Neural-network predictions for possibly hypothetical materials (not calculations):

formula & space group & case & theory & result \\
\hline
Tl$_6$SeBr$_4$ & P4/mnc & - & ML-r2SCAN+rVV10 and r2SCAN & highest infrared-active longitudinal optical mode frequency 148 cm⁻¹ \\
YbSrI$_4$ & P2/m & - & ML-r2SCAN+SOC & spin-splitting energy ΔE (CB) 0.0 meV \\
YIrSn & Pnma & neutral Y vacancy, Y-rich & ML-DFT-r2SCAN & formation energy without structural relaxation 4.15 eV \\
Ca$_3$Li$_4$Se$_4$ & Immm & at 300 K & ML-DFT-r2SCAN & four-phonon share of heat-carrying phonon scattering in per cent 10.7 \\
In$_2$BeSiO$_6$ & P2$_1$ & - & ML-DFT-r2SCAN & refractive index n 1.90 \\
CaPd6In5 & I4/mmm & - & ML-DFT-r2SCAN & ρλ product along the least favorable axis 14.0 ×10⁻¹⁶ Ω m² \\
CuRu$_3$Mg$_2$Si$_4$ & P$\bar{4}$m2 & - & ML-DFT-r2SCAN & bare Drude plasma energy 3.62 eV \\
Ge$_2$Te$_3$S$_3$ & P4/nmm & - & ML-DFT-r2SCAN & max. phonon frequency 367 cm⁻¹ \\
Sc$_2$NaRbBr$_8$ & P$\bar{3}$ & - & ML-r2SCAN+rVV10 shifted to the HSE06 gap & refractive index at 589 nm for light polarized along c 1.85 \\
Zn$_2$Rh$_3$Au & P4/mmm & - & ML-DFT-r2SCAN & transverse elastic wave velocity v$_t$ 2.32 km s⁻¹ \\
Nb$_3$Zr$_6$Te$_8$Se$_4$ & Cm & - & ML-r2SCAN+rVV10 & reflectivity at 650 nm 42.5 % \\
Bi$_2$Ti$_5$Hf & P4/mmm & - & ML-DFT-r2SCAN & bare Drude plasma energy 2.46 eV \\